Machine-learning estimates, not calculations

Within ML-predicted HSE06, a vacant Si site paired with a K_i interstitial in 4H-SiC (remark: shallow levels aren't counted) is found to have an energy of the 0/-1 transition above the valence band top of 1.63 eV. A complex of the Si-on-Hf substitution and As substituting for Hf at nearest-neighbour separation in HfO2 [Pca21] was studied in surrogate HSE06 (remark: shallow levels aren't counted), where its thermodynamic -3/-5 level above the valence band equals 5.38 eV.